Estimates from a network trained on simulations for materials that may not exist (not first-principles results).

* amorphous Zn58In42 oxynitride with 5% N: ML-r2SCAN (remark: a learned potential made the glass) static k value 14.6